| Crystal | Functional | n-type Schottky barrier height [eV] |
|---|---|---|
| Bi(0001) on CaWO4(112) (scheelite structure) | ML-r2SCAN+rVV10 with HSE06 band edges | 1.3 |
| indium(101) deposited on potassium bromide (001) | ML-r2SCAN+rVV10 with HSE06 band edges | 2.3 |
| iridium(001) deposited on sodium tantalate (120) | ML-r2SCAN+rVV10 with HSE06 band edges | 0.9 |
| V(110) on NaTaO3(010) (orthorhombic perovskite structure) | ML-r2SCAN+rVV10 with HSE06 band edges | 0.1 |
| platinum(001) deposited on lanthanum oxyorthosilicate (100) | ML-r2SCAN+rVV10 with HSE06 band edges | 3.5 |
| Ir(001) on GaN(10−10) (wurtzite structure) | ML-r2SCAN+rVV10 with HSE06 band edges | 1.7 |
| potassium(110) deposited on lanthanum aluminate (10$\bar{1}$0) | ML-r2SCAN+rVV10 with HSE06 band edges | 0.6 |
| nickel(111) deposited on La-ended lanthanum oxyorthosilicate (010) | ML-r2SCAN+rVV10 with HSE06 band edges | 2.5 |
| Rh(111) on CaTiO3(100) (orthorhombic perovskite structure) | ML-r2SCAN+rVV10 with HSE06 band edges | 0.4 |
| Pt$_3$Sn(111) deposited on yttrium fluoride (010) | ML-r2SCAN+rVV10 with HSE06 band edges | 4.4 |
| gold(111) deposited on potassium magnesium fluoride (110) | ML-r2SCAN+rVV10 with HSE06 band edges | 4.3 |
| cobalt(0001) deposited on lanthanum aluminate (10$\bar{1}$0) | ML-r2SCAN+rVV10 with HSE06 band edges | 1.9 |